Properties predicted by machine learning for known or invented materials

La$_4$MgAl$_3$Cu$_6$Ni$_8$ [P4/mmm] by ML-r²SCAN => transverse sound speed 2.04 km/s
Bi6Fe6Ho [P6/mmm] by ML-r²SCAN => transverse sound speed 1.75 km/s
ScZr$_3$F$_{15}$ [R$\bar{3}$c] by ML-r2SCAN+U => transverse sound speed 3.66 km/s
SrCaBiSbO$_6$ [R3m] by ML-r²SCAN => transverse sound speed 2.94 km/s
LiCu$_2$O$_3$ [Immm] by ML-r2SCAN+U => transverse sound speed 3.31 km/s
Ru$_2$Rh$_4$Ir$_2$C [I4/mmm] by ML-r²SCAN => transverse sound speed 3.53 km/s
Ti6AgBi2 [P-62m] by ML-r²SCAN => transverse sound speed 2.36 km/s
RuPd6Sc [P4/mmm] by ML-r²SCAN => transverse sound speed 2.55 km/s